Surrogate-model predictions

With estimated HSE06, we obtain for the complex formed by a lutetium-for-hafnium substitution and a tungsten-for-hafnium substitution in orthorhombic hafnium oxide (Pca21) (remark: shallow levels aren't counted) a (−1/−2) CTL above the VBM of 4.98 eV.

Calculations on the complex formed by a silver-for-carbon substitution and a silver-for-carbon substitution in 4H-silicon carbide (P63mc) with ML-estimated HSE06 (remark: shallow levels aren't counted) yield a (+2/+1) CTL above the VBM of 0.56 eV.

Calculations on the complex formed by a silver-for-lanthanum substitution and a selenium-for-oxygen substitution in hexagonal lanthanum oxide with ML-estimated HSE06 yield a complex binding energy (positive if bound) for (Ag_La-Se_O)^+6 formed from Ag_La^0 + Se_O^+6 of 2.46 eV.

Calculations on the complex formed by an interstitial lithium atom and an interstitial sodium atom in zinc-blende gallium arsenide (F-43m) with ML-HSE06 (remark: shallow levels aren't counted) yield a (+2/0) CTL above the VBM of 1.24 eV.

Calculations on the complex formed by a beryllium-for-aluminum substitution and an oxygen-site vacancy in α-alumina with ML-HSE06 yield a complex binding energy (positive if bound) for (Be_Al-V_O)^+2 formed from Be_Al^0 + V_O^+2 of 1.25 eV.

Calculations on the complex formed by an interstitial copper atom and an interstitial lithium atom in c-silicon with ML-HSE06 (remark: shallow levels aren't counted) yield a (+2/+1) CTL above the VBM of 0.6 eV.

Calculations on the complex formed by a sodium-for-yttrium substitution and a silicon-for-yttrium substitution in bixbyite yttrium oxide with ML-estimated HSE06 yield a complex binding energy (positive if bound) for n-type limit, EF = Ec of -0.31 eV.

With ML-predicted HSE06, we obtain for the complex formed by a tellurium-for-oxygen substitution and an interstitial vanadium atom in rutile (titanium dioxide) a complex binding energy (positive if bound) for (Te_O-vanadium_i)^0 formed from Te_O^0 + vanadium_i^0 of 0.27 eV.

Calculations on Cd on Ga's site next to Hf on Ga's site in wurtzite GaN (P63mc) with ML-estimated HSE06 yield a complex binding energy (positive if bound) for (Cd_Ga-Hf_Ga)^+1 formed from Cd_Ga^0 + Hf_Ga^+1 of 0.17 eV.